Estimated by a model fitted to DFT

estimated r²SCAN+rVV10 predicts that the TaB2(10-12)/Ge2Sb2Te5(0001) interface (remark: this method failed a lab check: work of separation) has an interfacial work of separation of 1.64 J/m².

estimated r²SCAN+rVV10 predicts that the MnPt(110)/BaSiF6(11-20) interface (remark: this method failed a lab check: work of separation) has an interfacial work of separation of 0.46 J/m².

estimated r²SCAN+rVV10 gives the Ta2GaC(0001)/MgB9N(10-11) interface (remark: this method failed a lab check: work of separation) an interfacial work of separation of 4.38 J/m².

estimated r²SCAN+rVV10 predicts that the Ar(111)/MgTiO3(0001) interface has an interfacial work of separation of 0.15 J/m².

estimated r²SCAN+rVV10 predicts that the Hf-terminated orthorhombic perovskite-structured SrHfO3(010)/Pt(111) interface (remark: this method failed a lab check: a work of adhesion's change between two substrates) has an interfacial work of separation of 1.53 J/m².

estimated r²SCAN+rVV10 predicts that the PtSe2(0001)/CuSe2(001) interface has an interfacial work of separation of 0.35 J/m².

estimated r²SCAN+rVV10 gives the Mo(110)/NaI(110) interface (remark: this method failed a lab check: work of separation) an interfacial work of separation of 0.85 J/m².

estimated r²SCAN+rVV10 gives Im-3m Fe(100) on Im-3m Cr(100) an interfacial work of separation of 5.81 J/m².

estimated r²SCAN+rVV10 gives the PrMg2(110)/CuAl(11-2) interface an interfacial work of separation of 2.76 J/m².

estimated r²SCAN+rVV10 predicts that Cmcm YSi(111) on I4/mmm HfH2(101) has an interfacial work of separation of 1.91 J/m².

estimated r²SCAN+rVV10 predicts that the ScGe2(010)/SrRuO3(010) interface has an interfacial work of separation of 4.85 J/m².

estimated r²SCAN+rVV10 gives P63/mmc V2AlC(10-10) on Fm-3m GeTe(100) (remark: this method failed a lab check: work of separation) an interfacial work of separation of 1.14 J/m².

estimated r²SCAN+rVV10 predicts that P63/m Nb3Se4(11-20) on Fm-3m Pb(111) has an interfacial work of separation of 0.74 J/m².

estimated r²SCAN+rVV10 gives the Hf5Al3N(0001)/NaYS2(0001) interface (remark: this method failed a lab check: work of separation) an interfacial work of separation of 1.44 J/m².

estimated r²SCAN+rVV10 predicts that the FePt(001)/AlWO4(20-1) interface (remark: this method failed a lab check: work of separation) has an interfacial work of separation of 1.35 J/m².

estimated r²SCAN+rVV10 predicts that the AgCuS(010)/CdF2(110) interface has an interfacial work of separation of 0.63 J/m².